Values estimated by a neural network:

At the ML-HSE06 level, Ca3Si8P14 in P21/c shows an electronic permittivity of 9.1.

According to ML-r²SCAN, InHg2LiS4 in I-42m has an electronic permittivity by r2SCAN of 6.48.

At the ML-r²SCAN level, PtLi2Se2 in Cmc21 shows an electronic permittivity of 7.54.

At the ML-HSE06, on the structure from r2SCAN level, Mo5MgHfCs2O17 in C2 shows an electronic permittivity of 3.60.

At the ML-HSE06 level, PtAgF5 in C2/c shows an electronic permittivity of 3.30.

According to ML-r²SCAN, BaZr6O13 in P-1 has an electronic permittivity by r2SCAN of 4.37.

According to ML-r2SCAN+U and HSE06, Sn7Ti6O26 in P21 has an electronic permittivity of 4.70.

At the ML-HSE06 level, BiSr2SbO6 in Pnc2 shows an electronic permittivity of 4.21.

At the ML-HSE06 level, TlSc3(SO4)2(OH)6 in R-3m shows an electronic permittivity of 2.91.

According to ML-r²SCAN, K3Ba3Lu3NiP6O25 in P21/c has an electronic permittivity of 2.89.

At the ML-HSE06 level, WIn2Pa2BaO11 in P321 shows an electronic permittivity of 4.40.

At the ML-r²SCAN level, MgReH9 in Cmcm shows an electronic permittivity of 3.45.

According to ML-r²SCAN, Sr2HfO4 in I4/mmm has an electronic permittivity of 3.78.

According to ML-r²SCAN, GaYO3 in R-3c has an electronic permittivity of 4.20.

According to ML-r2SCAN and r2SCAN+rVV10, Zr2Te2OsRu in F-43m has an electronic permittivity of 17.0.

According to ML-r2SCAN and r2SCAN+rVV10, ordered Cd1.5Hg1.5P4S9 in P21/c has an electronic permittivity of 6.30.